Estimated by a model fitted to DFT

With surrogate r²SCAN, we obtain for Mn hopping between interstitial positions in tetragonal TiO$_2$ (titanium dioxide) [I4$_1$/amd] (anatase, net charge +4) a migration barrier of 1.21 eV.

Calculations on Nb hopping between interstitial positions in cubic ZnSe (zinc selenide) [F$\bar{4}$3m] (zinc-blende, net charge 0) with ML-estimated r²SCAN yield a migration barrier of 1.21 eV.

With surrogate r²SCAN, we obtain for vacancy-mediated In diffusion on the N sublattice in cubic ZrN (zirconium nitride) [Fm$\bar{3}$m] (rock-salt) a migration barrier of 4.2 eV.

With ML-r²SCAN, we obtain for Pd hopping between interstitial positions in tetragonal GeO$_2$ (germania) [P4$_2$/mnm] (rutile, triply positive) a migration barrier of 1.14 eV.

Calculations on Co hopping between interstitial positions in hexagonal GaN (gallium nitride) [P6$_3$mc] (wurtzite, net charge 0) with ML-estimated r²SCAN yield a migration barrier of 0.7 eV.

Calculations on O hopping between interstitial positions in orthorhombic TiSi$_2$ (titanium disilicide) [Fddd] (C54) with ML-r²SCAN yield a migration barrier of 0.96 eV.

Calculations on P migration by the interstitial mechanism in WS2 [P63/mmc] (bulk 2H, charge +1) with ML-r²SCAN yield a migration barrier of 1.01 eV.

With estimated r²SCAN, we obtain for vacancy-mediated Ru diffusion on the Ni sublattice in cubic Ni (nickel) [Fm$\bar{3}$m] (fcc) a migration barrier of 1.41 eV.

Calculations on vacancy-mediated Se diffusion on the Si sublattice in cubic CoSi$_2$ (cobalt disilicide) [Fm$\bar{3}$m] (fluorite-type) with ML-predicted r²SCAN yield a migration barrier of 2.13 eV.

With surrogate HSE, we obtain for vacancy-mediated In diffusion on the C sublattice in cubic SiC (silicon carbide) [F$\bar{4}$3m] (3C, doubly negative) a migration barrier of 5.19 eV.

Calculations on Sb migration by the vacancy mechanism in SnO2 [P42/mnm] (rutile, on Sn's site, paired with a vacancy of Sn, charge -3) with estimated r²SCAN yield a migration barrier of 3.23 eV.

With ML-HSE, we obtain for Mn hopping between interstitial positions in cubic MgO (magnesium oxide) [Fm$\bar{3}$m] (rock-salt, net charge 0) a migration barrier of 0.24 eV.

Calculations on Mn migration by the interstitial mechanism in CdTe [F-43m] (zinc-blende, charge 0) with estimated r²SCAN yield a migration barrier of 0.57 eV.

With ML-r²SCAN, we obtain for Mn hopping between interstitial positions in rhombohedral YOF (yttrium oxyfluoride) [R$\bar{3}$m] (rhombohedral, triply positive) a migration barrier of 2 eV.

With estimated r²SCAN, we obtain for vacancy-mediated Ba diffusion on the Ga sublattice in cubic GaAs (gallium arsenide) [F$\bar{4}$3m] (zinc-blende, net charge -4) a migration barrier of 2.49 eV.

Calculations on B hopping between interstitial positions in cubic Y$_3$Al$_5$O$_{12}$ (YAG) [Ia$\bar{3}$d] (garnet, singly negative) with estimated r²SCAN yield a migration barrier of 1.51 eV.